Properties predicted by machine learning.

O9Te2V2 (P21/c) | ML-r2SCAN shifted to the HSE06 gap | birefringence (λ = 589 nm) 0.203
Mg3MnRh2 (Fd-3m) | ML-DFT-r2SCAN | mean acoustic wave velocity 3.33 km/s
AsMoO8P2 (C2/m) | ML-r2SCAN + SOC | spin-splitting energy ΔE (VB) 0.00 meV
Al16Ni7O32Pb (Cm) | ML-r2SCAN+U | magnetic moment 0.003 μB/atom
CuHfTe2 (P3m1) | ML-DFT-r2SCAN | saturation magnetization 0.024 T
Th3Ti6Ga5Co12S (P-62m) | ML-DFT-r2SCAN | resistivity–mean free path product along the worst axis 59 ×10⁻¹⁶ Ω m²
Nb2O9Si2Ta6 (P-3m1) | ML-DFT-PBEsol | modulus of elasticity 325 GPa
PrSn3 (Fm-3m) | ML-DFT-r2SCAN | reflectivity at the dip wavelength 66.1 %
EuRhTe5Ti (C2/m) | ML-DFT-r2SCAN | magnitude of the spin polarization at the Fermi level 25.6 %
B2CaPdSr2Zn6 (R-3m) | ML-DFT-r2SCAN | volume per atom 18.7 Å3/atom
Ag2Au4BaSr (Fm-3m) | ML-DFT-r2SCAN | absorptive part of the interband relative permittivity at 0.5 eV 37.3
AlTaV6 (P4/mmm) | ML-DFT-r2SCAN | free-carrier plasma energy without interband screening 2.89 eV
TaNiY2 (P4/mmm) | ML-DFT-r2SCAN | wavelength of the reflectance dip 435 nm
cubic LaPd3(111) on top of tetragonal AlInAs2(112) [zincblende (110)] | ML-r2SCAN+rVV10 with HSE06 band edges (remark: this method failed a lab check) | p-SBH 0.71 eV
ZnScMoF6 (P312) | ML-r2SCAN+U | mass-specific isochoric heat capacity at 298 K 0.615 kJ/(kg K)
K2S2 (P-62m) | ML-r2SCAN + SOC | r2SCAN band gap with spin-orbit coupling 1.90 eV
NbTa24W7 (Fmmm) | ML-DFT-r2SCAN | atomisation energy per atom 7.95 eV atom⁻¹
As2OSc6 (P-62m) | ML-DFT-r2SCAN | volume-normalised absorption cross-section of a small spherical particle in water over 700–1350 nm 6.15 μm²/μm³
V6Si5 (Ibam) | ML-DFT-r2SCAN | ε′(633 nm) 3.1
columbite-type CaNb2O6(010)/cubic Si(111) interface | ML-r2SCAN+rVV10 | interface dipole potential step ΔV -0.67 eV
Ba2O12Rb3ReSiW (P-1) | ML-r2SCAN + SOC | spin-splitting energy ΔE (VB) 0.00 meV
H3N2NaO3Te2 (P21/m) | ML-DFT-r2SCAN | Fröhlich coupling constant α for holes 3.5
Al2Ca2LaPt6Si (Pc) | ML-DFT-r2SCAN | B/G 2.53
CrP2W3 (Fmm2) | ML-DFT-r2SCAN | degree of spin polarisation at the Fermi energy 4 %